CaZn7Hf8F48 (R-3) by ML-PBE0 => E_f -3.52 eV per atom